Estimated by a model fitted to DFT

| Crystal | Functional | Remark | Result |
|---|---|---|---|
| Pnma Pd3B(001) covered by P6/mmm tantalum diboride (0001) | estimated r2SCAN+rVV10 | - | work per unit area to separate the interface into two free surfaces 4.4 J/m2 |
| Fd-3m carbon(110) covered by P2_13 PdGa(110) | estimated r2SCAN+rVV10 | this method failed a lab check: work of separation | work per unit area to separate the interface into two free surfaces 3 J/m2 |
| P2_13 cobalt monosilicide (110) covered by P4/mmm titanium aluminide (001) | estimated r2SCAN+rVV10 | - | work per unit area to separate the interface into two free surfaces 4.2 J/m2 |
| P-3m1 dititanium oxide (01-11) covered by Pm-3m BaMoO3(110) | estimated r2SCAN+rVV10 | - | work per unit area to separate the interface into two free surfaces 2.3 J/m2 |
| P4/nmm CuMnAs(100) covered by P6_3/mmc chromium aluminum carbide (0001) | estimated r2SCAN+rVV10 | - | work per unit area to separate the interface into two free surfaces 3.9 J/m2 |
| F-43m aluminum phosphide (110) covered by Pa-3 ruthenium disulfide (100) | estimated r2SCAN+rVV10 | - | work per unit area to separate the interface into two free surfaces 1.2 J/m2 |
| F-43m aluminum phosphide (110) covered by Pbam Bi2Al4O9(100) | estimated r2SCAN+rVV10 | - | work per unit area to separate the interface into two free surfaces 1.3 J/m2 |
| Fm-3m hafnium carbide (100) covered by I4/mmm molybdenum disilicide (110) | estimated r2SCAN+rVV10 | - | work per unit area to separate the interface into two free surfaces 2.6 J/m2 |
| Pnma CoB(210) on P42/nmc Nb4O5(100) | estimated r2SCAN+rVV10 | - | work per unit area to separate the interface into two free surfaces 3.6 J/m2 |
| R-3m PtCoO2(0001) covered by I4/mcm pentamolybdenum trisilicide (101) | estimated r2SCAN+rVV10 | - | work per unit area to separate the interface into two free surfaces 6.3 J/m2 |
| cobalt monosilicide (001) covered by silver(111) | estimated r2SCAN+rVV10 | this method has passed no lab check, and failed one on pairs that react | reversible work per unit area to separate the interface into two free surfaces 2.2 J/m2 |
| Pm-3m NbIr3(100) on I41/a BaWO4(001) | estimated r2SCAN+rVV10 | this method failed a lab check: work of separation | work per unit area to separate the interface into two free surfaces 1.9 J/m2 |
| R-3m cuprous ferrite (01-12) covered by P-3m1 silver subfluoride (01-11) | estimated r2SCAN+rVV10 | this method failed a lab check: work of separation | work per unit area to separate the interface into two free surfaces 1.6 J/m2 |
| Fd-3m silicon(100) covered by Pm-3m scandium trialuminide (100) | estimated r2SCAN+rVV10 | this method failed a lab check: work of separation | work per unit area to separate the interface into two free surfaces 2.2 J/m2 |
| Im-3m iron(100) covered by Fm-3m tantalum nitride (100) | estimated r2SCAN+rVV10 | - | work per unit area to separate the interface into two free surfaces 2.9 J/m2 |
| Fd-3m silicon(110) covered by C2/m Ni3Sn4(100) | estimated r2SCAN+rVV10 | this method failed a lab check: work of separation | work per unit area to separate the interface into two free surfaces 3 J/m2 |
| I4/mcm titanium diantimonide (101) covered by P-3m1 platinum diselenide (0001) | estimated r2SCAN+rVV10 | - | work per unit area to separate the interface into two free surfaces 0.7 J/m2 |
| P6_3/mcm Y5Ge3(10-10) covered by P6/mmm CoSn(10-10) | estimated r2SCAN+rVV10 | - | work per unit area to separate the interface into two free surfaces 2.6 J/m2 |
| P6/mmm tantalum diboride (10-11) covered by P4/mmm platinum manganese (001) | estimated r2SCAN+rVV10 | - | work per unit area to separate the interface into two free surfaces 3.7 J/m2 |
| Fm-3m scandium nitride (100) covered by Pm-3m Ca3PN(100) | estimated r2SCAN+rVV10 | - | work per unit area to separate the interface into two free surfaces 1.1 J/m2 |
| F-43m cadmium telluride (100) covered by Fd-3m ZrMo2(111) | estimated r2SCAN+rVV10 | this method failed a lab check: work of separation | work per unit area to separate the interface into two free surfaces 2.4 J/m2 |
| R-3m aluminum carbide (0001) covered by P6_3/mmc MgMoN2(10-12) | estimated r2SCAN+rVV10 | - | work per unit area to separate the interface into two free surfaces 1.3 J/m2 |
| C2/c niobium pentoxide (100) covered by Fm-3m calcium fluoride (111) | estimated r2SCAN+rVV10 | - | work per unit area to separate the interface into two free surfaces 0.6 J/m2 |
| Fm-3m hafnium carbide (100) covered by P6/mmm zirconium diboride (10-11) | estimated r2SCAN+rVV10 | - | work per unit area to separate the interface into two free surfaces 2.6 J/m2 |